SrCa4SnGe2Se8 (space group P-1) was studied in ML-r2SCAN+rVV10, where its hole effective mass equals 0.68 m0.
BeAlBS₄ (space group I4̄) was studied in ML-DFT (r2SCAN), where its hole effective mass equals 1.04 m0.
Li4PbPdO6 (space group C2) was studied in ML-r2SCAN+U, where its hole effective mass equals 2.92 m0.
LiFeTi2O6 (space group R3) was studied in ML-r2SCAN+U, where its hole effective mass equals 6.2 m0.
Within ML-r2SCAN+rVV10, Rb4Nd3GdPo2S6 (space group P3m1) is found to have a hole effective mass of 0.69 m0.
Within ML-r2SCAN+rVV10, KMg₂ZnCdSb₃ (space group Pnma) is found to have a hole effective mass of 0.44 m0.
Within ML-r2SCAN+rVV10, InGeF₃ (space group Cm) is found to have a hole effective mass of 1.12 m0.
Within ML-DFT (r2SCAN), MgZrO3 (space group Amm2) is found to have a hole effective mass of 1.92 m0.
Within ML-DFT (r2SCAN), Li₇O₂F₃ (space group I4/mmm) is found to have a hole effective mass of 2.07 m0.
Within ML-DFT (r2SCAN), Sr₄TiSn₂S₁₀ (space group Ima2) is found to have a hole effective mass of 1.58 m0.
Within ML-DFT (r2SCAN), Cs₂K₂CeO₄ (space group C2/m) is found to have a hole effective mass of 6.4 m0.
Na6HfO5 (space group I4mm) was studied in ML-DFT (r2SCAN), where its hole effective mass equals 4.1 m0.
Within ML-r2SCAN+rVV10, without spin-orbit coupling, averaged at 300 K, over all directions, LiLuTiO₄ (space group P2₁/c) is found to have a mean hole effective mass mh* of 3.6 m0.
AlBi₃O₆ (space group Cmc2₁) was studied in ML-DFT (r2SCAN), where its hole effective mass equals 2.44 m0.
Within ML-r2SCAN+U+rVV10, Rb₂Na₄Li₃Th₃Br₁₈ (space group P1̄) is found to have a hole effective mass of 11.6 m0.
Within ML-r2SCAN+rVV10, averaged at 300 K, Sc₂SnO₅ (space group C2/c) is found to have a mean hole effective mass mh* of 2.84 m0.
Within ML-r2SCAN+rVV10, Sn₁₀H₅Ag₂P₃O₄ (space group Cc) is found to have a hole effective mass of 0.73 m0.
BaLaCuTeSeS (space group Pnma) was studied in ML-r2SCAN+rVV10, where its hole effective mass equals 0.92 m0.
Si₉H₈N₂O (space group P1̄) was studied in ML-r2SCAN+rVV10, where its hole effective mass equals 1.90 m0.
LiMnF₄ (space group P2₁/c) was studied in ML-r2SCAN+U+rVV10, where its hole effective mass equals 6.5 m0.
Within ML-r2SCAN+rVV10, SnHAsO₃ (space group Cc) is found to have a hole effective mass of 1.65 m0.
In₇AlAs₈ (space group P3m1) was studied in ML-r2SCAN+rVV10, where its hole effective mass equals 0.51 m0.
Within ML-r2SCAN+U+rVV10, Li₂CrCl₄ (space group C2/m) is found to have a hole effective mass of 5.4 m0.
Within ML-r2SCAN+rVV10, KTaHg₂₁Te₁₄Cl₂₀ (space group P1) is found to have a hole effective mass of 2.47 m0.
Within ML-r2SCAN+rVV10, MnOs2PbF12 (space group P21) is found to have a hole effective mass of 22.9 m0.
Tl₂CeAg₂Se₄ (space group P2₁) was studied in ML-r2SCAN+rVV10, where its hole effective mass equals 1.31 m0.
Within ML-r2SCAN+U, Mn₂Cr₂Co₄Ag₂F₂₃ (space group Cmmm) is found to have a hole effective mass of 9.0 m0.
Within ML-r2SCAN+U, Lu2TiO5 (space group Pnma) is found to have a hole effective mass of 2.72 m0.
FrNpF6 (space group P21) was studied in ML-DFT (r2SCAN), where its hole effective mass equals 48 m0.
Within ML-r2SCAN+rVV10, Rb3K3HgBr8 (space group R-3m) is found to have a hole effective mass of 8.2 m0.
Within ML-DFT (r2SCAN), K₃RbCr₂O₈ (space group C2/c) is found to have a hole effective mass of 11.6 m0.
Within ML-DFT (r2SCAN), AgZnAlSe3 (space group Cm) is found to have a hole effective mass of 0.74 m0.